Learned estimates of DFT results for known or invented materials.

Calculations on Ba2Ni3InSn4 [P-4m2] with ML-r²SCAN yield a real part ε1 of the complex permittivity for 633 nm light of -1.5.